Neural-network predictions for possibly hypothetical materials (not simulated directly).

With ML-HSE06 hybrid DFT, we obtain for Ba2MgI6 (barium magnesium iodide) (space group P-31m) a predicted band gap of 4.3 eV. With ML-r²SCAN with HSE06 band edges, we obtain for a Nb3Sn contact on ZnO(0001) (remark: this method failed a lab check) a Schottky barrier Φn of -0.6 eV. With ML-r2SCAN meta-GGA, we obtain for SrInIrO6 (strontium indium iridium oxide) (space group P-31c) a plasma energy of 0.9 eV. With ML-HSE06 hybrid DFT, we obtain for Ru2PdSi2 (space group Cmmm) a predicted band gap of 0.0 eV. With ML-r2SCAN meta-GGA, we obtain for Rb2AgF7 (rubidium silver fluoride) (space group C2/c) a formation energy of -1.8 eV atom⁻¹. With ML-HSE06 hybrid DFT, we obtain for a chlorine-on-oxygen substitution in Mg4Nb2O9 (magnesium niobium oxide) (space group P21/c) (remark: further charges may be stable) a charge-state transition level (0/+) referenced to the VBM of 4.3 eV. With ML-r²SCAN+rVV10, we obtain for CdIBr (space group P21/c) a hole mass of 1.6 m₀. Calculations on Cu2ZrSe2S (space group C2/m) with ML-HSE06 hybrid DFT yield a clamped-ion dielectric permittivity ε(∞) of 8. Calculations on CsK2BiCl6 (cesium potassium bismuth chloride) (space group C2/c) with ML-r²SCAN+rVV10 yield an electron effective mass m* of 2.1 m₀. Calculations on intermetallic Sc12Cu5Sn (space group Immm) with ML-r2SCAN meta-GGA yield a predicted band gap of 0.0 eV. Calculations on a crystalline V3AlN4/a-HfSiO4 stack with ML-r2SCAN meta-GGA (remark: a learned potential made the glass; this method failed a lab check) yield a Φm,eff of 4.1 eV. Calculations on a cesium interstitial in Cs2LaNpSe4 (cesium lanthanum neptunium selenide) (space group P-3m1) with ML-HSE06 hybrid DFT (remark: further charges may be stable) yield a charge-state transition level (0/+) referenced to the VBM of 1.7 eV. With ML-r2SCAN meta-GGA, we obtain for a neutral vacant magnesium site in Mg3FeInN4 (magnesium iron indium nitride) (space group P3m1) (Mg-rich limit) an energy of formation of 4.1 eV. Calculations on Sr4OS3(3 1 -1) surface (space group C2/m) (from the bulk band edges) with ML-HSE06 hybrid DFT yield an ionization potential of 4.9 eV. With ML-r²SCAN with hybrid band edges, we obtain for amorphous DyTaO4 on GaN (remark: a learned potential made the glass; this method failed a lab check; 4f levels left out) a conduction band offset (CBO, DyTaO4 relative to GaN) of 1.6 eV. Calculations on KDy(FO4)2·H2O(0 1 0) surface (space group P21/c) with ML-r2SCAN meta-GGA yield a specific surface energy of 0.2 J m⁻². Calculations on C15H16As4S2Sn (space group C2/c) with ML-r²SCAN+rVV10 yield an electron effective mass m* of 2.1 m₀. Calculations on PdZn on AlGaN2(0001) with ML-r²SCAN with HSE06 band edges (remark: this method failed a lab check) yield a Schottky barrier Φn of 1.9 eV. With ML-r2SCAN meta-GGA, we obtain for Hf16Zr3AlIrAu (space group F-43m) a shear modulus μ of 50 GPa. With ML-r2SCAN meta-GGA, we obtain for a-SiO2/(Al,In)Ox/a-HfO2 (Al:In = 75:25 in the interlayer) (remark: a learned potential made the glass; this method failed a lab check; the HfO2 is largely crystalline) a Vth change of 0.09 V. Calculations on the (100) surface of SmNiC2 (space group Amm2) with ML-RPBE yield a RPBE adsorption energy of CO of -1.6 eV. With ML-r2SCAN meta-GGA, we obtain for the dilute limit of Al doping in bcc magnesium metal a solution enthalpy referenced to the pure solute element of 0.0 eV. With ML-r2SCAN meta-GGA, we obtain for melt-quenched amorphous In0.39Se0.37Te0.24 (remark: a learned potential made the glass) a static dielectric constant ε0 of 20. With ML-r2SCAN meta-GGA, we obtain for columbite iridium dioxide(2 1 1) surface a CO adsorption energy (r2SCAN) of -2.4 eV.